# Learned estimates of DFT results

- amorphous Si$_{0.98}$Ti$_{0.02}$O$_{x}$N$_{y}$ (N/(N+O) = 0.28): an ML model of a learned potential mass per unit volume 2.5 g/cm³
- amorphous Te$_{0.93}$Ta$_{0.07}$O$_{x}$N$_{y}$ (N/(N+O) = 0.37): an ML model of a learned potential mass per unit volume 4.9 g/cm³
- amorphous As5Ga13Te82: an ML model of a learned potential mass per unit volume 5.6 g/cm³
- amorphous Si68Ta20Ti12 oxynitride with 28% N: an ML model of a learned potential mass per unit volume 3.7 g/cm³
- amorphous Ge$_{0.88}$Ga$_{0.12}$O$_{1.94}$: an ML model of a learned potential mass per unit volume 3.2 g/cm³
- amorphous Sb88Mg12 oxide: an ML model of a learned potential mass per unit volume 4.3 g/cm³
- amorphous Ge$_{2}$Se$_{86}$Si$_{12}$: an ML model of a learned potential mass per unit volume 3.7 g/cm³
- amorphous As$_{38}$Ga$_{10}$Sb$_{15}$Se$_{37}$: an ML model of a learned potential mass per unit volume 4.9 g/cm³
- amorphous Ti48Si38Ta14 oxide: an ML model of a learned potential mass per unit volume 3.7 g/cm³
- amorphous Si64Ta30Sc6 oxynitride with 22% N: an ML model of a learned potential mass per unit volume 4.1 g/cm³
- amorphous SiO$_{2}$-La$_{2}$O$_{3}$-Y$_{2}$O$_{3}$ (29.9 mol% La$_{2}$O$_{3}$ and 6.1 mol% Y$_{2}$O$_{3}$, balance SiO$_{2}$): an ML model of a learned potential mass per unit volume 4.6 g/cm³
- amorphous S65Ti17Ta18 oxide: an ML model of a learned potential mass per unit volume 3.8 g/cm³